| Crystal | Space group | Method | Remark | Highest optical phonon frequency at Γ [cm-1] |
|---|---|---|---|---|
| BaPdPt2O6 | Cmmm | ML-r2SCAN meta-GGA | without LO-TO splitting | 680 |
| gallium vanadate | I-4, tetragonal | ML-r2SCAN meta-GGA | without LO-TO splitting | 997 |
| Cr2Ga | Fd-3m | ML-r2SCAN meta-GGA | without LO-TO splitting | 295 |
| OMn2 | Fddd | ML-r2SCAN meta-GGA | without LO-TO splitting | 474 |
| Ba6PoRu2O12Be2 | P-3m1 | ML-r2SCAN meta-GGA | without LO-TO splitting | 999 |
| Ga₆Ge₅Se₁₃S | Pnnm, orthorhombic | ML-r2SCAN+rVV10 | without LO-TO splitting | 320 |
| CrFe₂AsBrO₇ | P3, trigonal | ML-r2SCAN+U | without LO-TO splitting | 802 |
| Y₃TiO₆ | Cmmm, orthorhombic | ML-r2SCAN+U | without LO-TO splitting | 657 |
| Rb₄PoO₄ | P-1, triclinic | ML-r2SCAN meta-GGA | without LO-TO splitting | 618 |
| RbTmS₂ | R-3m, rhombohedral | ML-r2SCAN meta-GGA | without LO-TO splitting | 282 |
| K₂Zn₆O₇ | Pnnm, orthorhombic | ML-r2SCANh | without LO-TO splitting | 662 |
| TiMn₃Al₂Zn₄Pd₁₂ | P6₃mc, hexagonal | ML-r2SCAN meta-GGA | without LO-TO splitting | 296 |
| Rb₂Mg₄TiSi₂O₁₁ | P-1, triclinic | ML-r2SCAN meta-GGA | without LO-TO splitting | 1007 |
| SrLaLiTe₃ | P2₁/m, monoclinic | ML-r2SCAN+rVV10 | without LO-TO splitting | 297 |
| Pb₂Cu₂O₇ | Fd-3m, cubic | ML-r2SCAN+U | without LO-TO splitting | 624 |
| AgCr2F7 | P-1 | ML-r2SCAN meta-GGA | without LO-TO splitting | 611 |